{"compound": "PdIr2Y5", "space_group": "I4/mcm, #140", "method": "ML-DFT (r2SCAN)", "44 component of the elastic stiffness tensor in Voigt notation [GPa]": 22.0}
{"compound": "In2La5Ge", "space_group": "Pbam, #55", "method": "ML-DFT (r2SCAN)", "650 nm reflectance [%]": 56.4}
{"compound": "Al3PSe2", "space_group": "I4/mmm, #139", "method": "ML-r²SCAN+rVV10", "450 nm reflectance [%]": 33.0}
{"compound": "Bi8YAs7Se24", "space_group": "Pc, #7", "method": "ML-r²SCAN+rVV10", "constant-volume specific heat capacity at 298 K [J/g·K]": 0.231}
{"compound": "R3c ZnSnO3(11-20) on P3121 BiPO4(10-10)", "method": "ML-r²SCAN+rVV10", "shortest nearest-neighbour distance across the interface [angstrom]": 2.00}
{"compound": "Au8Rh4Ru9PdNi2", "space_group": "P-1, #2", "method": "ML-DFT (r2SCAN)", "44 component of the elastic stiffness tensor in Voigt notation [GPa]": 71.7}
{"compound": "InCdPTe", "space_group": "R3m, #160", "method": "ML-r²SCAN+rVV10", "Young modulus [GPa]": 55}
{"compound": "Fe(110) on B-ended MoB2(0001) (rhombohedral MoB2 structure)", "method": "ML-r²SCAN+rVV10", "interfacial separation [angstrom]": 1.76}
{"compound": "TlRb3F4", "space_group": "C2/c, #15", "method": "ML-r²SCAN+rVV10 shifted to the HSE06 gap", "Δn(589 nm)": 0.0072}
{"compound": "CuCoGa6", "space_group": "I4/mmm, #139", "method": "ML-DFT (r2SCAN)", "root mean square (RMS) electron velocity on the Fermi surface [×10⁵ m/s]": 7.17}
{"compound": "VBi4Se3S2", "space_group": "P-3m1", "method": "ML-DFT (r2SCAN)", "net magnetic moment μ [μB/atom]": 0.006}
{"compound": "Ga12In2ScMgY2", "space_group": "R3m, #160", "method": "ML-DFT (r2SCAN)", "net magnetic moment μ [μB/atom]": 0.000}